All values below are estimates from a machine-learned model of what the named method would give, not calculations or measurements. Some random noise has been added.

Here the interfacial work of separation for Fe(110) in contact with Co-ended FeSi-type CoSi(111) across an interface containing 4.5 atoms of H per square nanometre (remark: not checked against measurements) is given by ML-r2SCAN as 4.3 J/m².
At the ML-r2SCAN level, the relaxed interfacial work of separation for Cu(111) bonded to MoSi-ended Mo3Si(001) (A15 structure) with a sheet density of 5.3e14 O atoms per cm² in between (remark: not checked against measurements) is 1.5 J/m².
ML-r2SCAN predicts the interfacial work of separation (both surfaces relaxed, impurity retained by the one that binds it more strongly) for an overlayer of Pt(111) on rutile-type GeO2(101) with Si at 5.4 atoms per nm² at the buried interface (remark: not checked against measurements) to be 1.6 J/m².
In the ML-r2SCAN description of Y2SiO5(-111) (X2 oxyorthosilicate structure) covered first with 4.0 atoms/nm² of C and then with Au(111) (remark: not checked against measurements), the work of separation (relaxed separated slabs minus the joined interface, per unit area, with the impurity on its preferred side) is about 0.1 J/m2.
In the case of the Cu(111)/K2NiF4-type Sr2TiO4(001) stack with F at 13.3 atoms per nm² between the layers (remark: this method failed a lab check: a work of adhesion's change between two substrates), the relaxed work of separation (impurity left on the energetically preferred surface) from ML-r2SCAN+rVV10 is about 1.65 J/m².
The entry for Pd(111) on C-ended tungsten carbide-type WC(0001) with 2.3e14 C atoms per square centimetre between them (remark: not checked against measurements) records the ML-r2SCAN work of separation as 3.3 J/m².
The ML-r2SCAN+rVV10 number for the interfacial work of separation (both surfaces relaxed, impurity retained by the one that binds it more strongly) of an overlayer of Ru(0001) on litharge-type PbO(001) with F impurities at 1.3e15 cm⁻² at the buried interface (remark: this method failed a lab check: a work of adhesion's change between two substrates) is 1.32 J/m2.
Within the ML-r2SCAN approximation, the impurity-modified work of separation for Au(001) on YF3(111) (β-YF3 structure) with 4.2e14 atoms/cm² of Al trapped beneath the film (remark: not checked against measurements) takes the value 0.6 J/m².
Result for Ag(111)/Ti-ended Ti2SC(0001) (211 MAX structure) with C at a dose of 4.8e14 cm^-2 between film and substrate (remark: this method has passed no lab check, and failed one on pairs that react), ML-r2SCAN+rVV10 level, film-substrate work of separation (including relaxation, with the impurity remaining on the surface where it is more stable): about 2.40 J/m2.
Our ML-r2SCAN estimate of the work of adhesion (energy per area to part the interface into relaxed surfaces, leaving the impurity where the energy is lower) for the Tl(0001)/TaSi2(10-11) (C40 structure) interface after the addition of S at an areal density of 3.4 nm^-2 (remark: not checked against measurements) is 0.6 J/m².
What does ML-r2SCAN+rVV10 give for the relaxed work of adhesion of AgMg(110) bonded to In2O3(110) (bixbyite structure) with S impurities at 7.6e14 cm⁻² in between (remark: this method failed a lab check: a work of adhesion's change between two substrates)? about 1.7 J/m2.
The ML-r2SCAN+rVV10 result for the work of separation after relaxation of the In(101)-on-Sr-ended cubic perovskite-type SrVO3(001) interface carrying 6.9 atoms of N per square nanometre (remark: this method has passed no lab check, and failed one on pairs that react) is 0.3 J/m2.
System: the CoAl(110)/B-ended ScB2(0001) (aluminium diboride structure) interface with 0.19 ML of O (remark: not checked against measurements); functional: ML-r2SCAN; relaxed separation work (lower of the values for leaving the impurity on the film or on the substrate): 2.6 J/m².
The ML-r2SCAN value of the work of separation (relaxed, with the impurity staying on whichever surface gives the lower energy) for Ru(0001) bonded to rutile-type TiO2(110) with 1.4e15 atoms/cm² of F in between (remark: not checked against measurements) is 0.0 J/m2.
